These calculated values have been blurred a little, so none is exact

Calculations on an Al-for-Ga substitution paired with a C-for-Ga substitution in wurtzite gallium nitride with approximate HSE06 hybrid DFT yield an E_b (> 0 is attractive) for Fermi level in the middle of the gap of -0.04 eV.
Calculations on a F-for-O substitution paired with an Y-for-Hf substitution in orthorhombic hafnium oxide (HfO₂) (#29) with approximate HSE06 hybrid DFT yield a donor level (+/0) above E_v of 0.82 eV.
Calculations on Nb on Ti's site next to a vacancy of O in rutile TiO2 (P42/mnm) with approximate HSE06 hybrid DFT (remark: sensitive to the host's soft mode; Nb_Ti–v_O(+3) may not be converged) yield a transition level (3+/0) above E_v of 3.34 eV.
Calculations on a C-for-Al substitution paired with a C-for-Al substitution in α-alumina (#167) with approximate HSE06 hybrid DFT (remark: the host may rearrange around C_Al–C_Al(0); C_Al–C_Al(0) may not be converged) yield a transition level (2+/0) above E_v of 2.63 eV.